Task: estimate the ML-hybrid DFT (HSE06) result for La4Sm2Pt6O21 (P-1) (remark: 4f levels left out).
Answer: estimated energy gap 2.86 eV

Task: estimate the ML-hybrid DFT (HSE06) result for Hf1 O7 Te1 Y2 (P2_1).
Answer: estimated energy gap 4.12 eV

Task: estimate the ML-hybrid DFT (HSE06) result for As1 Bi1 Mg2 Na2 (P-1).
Answer: estimated energy gap 1.04 eV

Task: estimate the ML-DD-RSH-CAM with spin-orbit coupling result for Ge19 S22 (Amm2).
Answer: estimated energy gap 1.49 eV

Task: estimate the ML model of an optimally tuned hybrid with spin-orbit coupling result for S4 Se1 Te1 Zn6 (R3c).
Answer: estimated energy gap 2.24 eV

Q: What does ML-hybrid DFT (HSE06) give for Ni1 Sc1 Se6 Sr1 Ta1 (Cmcm)?
A: The estimated energy gap is 0.45 eV.

Task: estimate the ML-hybrid DFT (HSE06) result for C4H12Cl3CuN2 (Fdd2).
Answer: estimated energy gap 4.32 eV

Q: What does ML-hybrid DFT (HSE06) give for Mg2Hg4H24C33N6O6 (P-3)?
A: The estimated energy gap is 2.73 eV.